Q: What does ML-r2SCAN meta-GGA give for the largely disordered LuPt/a-HfO2 interface, with 4.5 O/nm² at the interface (remark: a learned potential made the glass; this method failed a lab check)?
A: The effective work function is 3.71 eV.